{"formula": "Mo3Ba4S7", "sg": "Fm-3m, cubic", "xc": "ML-HSE06 hybrid DFT", "predicted band gap [eV]": 1.6}
{"formula": "amorphous Ga57B23Ta20", "xc": "ML-r2SCAN meta-GGA", "remark": "a learned potential made the glass", "formation energy relative to the pure elements [eV atom⁻¹]": 0.0}
{"formula": "melt-quenched amorphous Ge50Se26Sb24", "xc": "ML-HSE06 hybrid DFT", "remark": "a learned potential made the glass", "predicted band gap excluding tail states [eV]": 1.4}
{"formula": "melt-quenched amorphous Si0.55Al0.33B0.12O0.87N0.6", "xc": "ML-r2SCAN with HSE06's shift", "remark": "a learned potential made the glass; this method failed a lab check", "predicted Tauc-plot optical bandgap [eV]": 5.3}
{"formula": "amorphous Al2O3 with a crystalline Lu overlayer", "xc": "ML-r2SCAN meta-GGA", "remark": "a learned potential made the glass; this method failed a lab check", "metal gate effective work function [eV]": 3.3}
{"formula": "CuSrSiOSe2", "sg": "P2_1/m, monoclinic", "case": "Al_Si center", "xc": "ML-r2SCAN with HSE06 band edges", "remark": "further charges may be stable", "acceptor level (0/-) above E_v [eV]": 0.5}
{"formula": "Ag5LiBr6", "sg": "P3m1, trigonal", "xc": "ML-r2SCAN+rVV10", "CBM effective mass [m0]": 0.3}
{"formula": "amorphous Hf0.9Be0.1O1.9 on GaAs", "xc": "ML-r2SCAN with hybrid band edges", "remark": "a learned potential made the glass; this method failed a lab check", "CBO (barrier for electrons) [eV]": 2.1}
{"formula": "RbCsBiBr", "sg": "P4/nmm", "xc": "ML-optB86b-vdW", "formation energy per atom [eV atom⁻¹]": -1.1}
{"formula": "AlBAs2S8", "sg": "I222, orthorhombic", "xc": "ML-r2SCAN meta-GGA", "formation energy per atom [eV atom⁻¹]": -0.4}
{"formula": "melt-quenched amorphous TiO2/HfO2/Ta2O5-doped Al2O3 (9.2 mol% TiO2, 7.3 mol% HfO2 and 5.5 mol% Ta2O5)", "xc": "ML-r2SCAN+rVV10", "remark": "a learned potential made the glass", "E [GPa]": 158}
{"formula": "Sc2O3", "sg": "C2/m", "case": "(201) surface", "xc": "ML-DFT (PBEsol)", "valence band maximum below the vacuum level [eV]": 6.8}
{"formula": "anti-ThCr2Si2-type BiHo2O2", "xc": "ML-r2SCAN meta-GGA", "room-temperature resistivity [μΩ·cm]": 25}
{"formula": "Ba2PbO6Li6", "sg": "R-3, rhombohedral", "xc": "ML-r2SCAN+rVV10", "CBM effective mass [m0]": 1.5}
{"formula": "(301)-oriented Ga2Zr3Er6S18 surface", "sg": "I-4, tetragonal", "xc": "ML-r2SCAN meta-GGA", "remark": "4f levels left out", "valence band maximum below the vacuum level [eV]": 6.0}
{"formula": "Fm-3m Li2S(110) on Fm-3m Li2Se(110)", "xc": "ML-r2SCAN+rVV10 with HSE06 band edges", "band offset VBM(film) − VBM(substrate) [eV]": -0.5}
{"formula": "(301)-oriented WTa2B2 surface", "sg": "P4/mbm, tetragonal", "xc": "ML-r2SCAN meta-GGA", "vacuum work function [eV]": 4.3}
{"formula": "ScCu2S4", "sg": "I-42m, tetragonal", "xc": "ML-r2SCAN+rVV10", "remark": "without LO-TO splitting", "top zone-centre optical mode [cm^-1]": 414}
{"formula": "Hg2CdSSe2", "sg": "Cmc21", "case": "(310) surface, from the bulk band edges", "xc": "ML-HSE06 hybrid DFT", "valence band maximum below the vacuum level [eV]": 6.0}
{"formula": "LaIr2/GaN(000-1) interface", "xc": "ML-r2SCAN meta-GGA", "interface energy [J m-2]": 1.2}
{"formula": "NbTi5B2N5", "sg": "Amm2, orthorhombic", "xc": "ML-r2SCAN meta-GGA", "formation energy per atom [eV atom⁻¹]": -1.6}
{"formula": "(221)-oriented Sn3Ag2Sr2 surface", "sg": "Cmcm, orthorhombic", "xc": "an ML model of the study of adsorption in HSE06 (starting from r2SCAN's structures)", "E_ads of CO (HSE06) [eV]": -0.4}
{"formula": "Ta2ScSrO3N3", "sg": "P1, triclinic", "xc": "ML-r2SCAN+rVV10", "modulus of rigidity (G) [GPa]": 98}
{"formula": "ScSiN", "sg": "Cmmm", "xc": "ML-r2SCAN meta-GGA", "modulus of rigidity (G) [GPa]": 92}
{"formula": "(10-12)-oriented NiCdH4O4 surface", "sg": "P3, trigonal", "xc": "ML-r2SCAN+rVV10", "valence band maximum below the vacuum level [eV]": 5.2}
{"formula": "melt-quenched amorphous Te48Ge39Sb9Si4", "xc": "ML-HSE06 hybrid DFT", "remark": "a learned potential made the glass", "predicted band gap excluding tail states [eV]": 1.3}
{"formula": "SnGaCu6", "sg": "Pmm2, orthorhombic", "xc": "ML-r2SCAN meta-GGA", "predicted band gap [eV]": 0.0}
{"formula": "AlGa2La8", "sg": "C2/m, monoclinic", "xc": "ML-DFT (PBEsol)", "room-temperature resistivity [μΩ·cm]": 191}
{"formula": "Ge4Se9", "sg": "Pca2_1, orthorhombic", "case": "P_Se center", "xc": "ML-HSE06 hybrid DFT", "remark": "further charges may be stable", "acceptor level (0/-) above E_v [eV]": 1.3}
{"formula": "Cs4Zr2Hg3SeO10", "sg": "C2/m", "xc": "ML-r2SCAN meta-GGA", "modulus of rigidity (G) [GPa]": 14}
{"formula": "melt-quenched amorphous Sb62Se16As11Te11", "xc": "ML-r2SCAN with HSE06's shift", "remark": "a learned potential made the glass; this method failed a lab check", "predicted Tauc-plot optical bandgap [eV]": 0.3}
{"formula": "FrSbO3", "sg": "C2/m, monoclinic", "xc": "ML-DD-RSH-CAM with spin-orbit coupling", "predicted band gap [eV]": 5.8}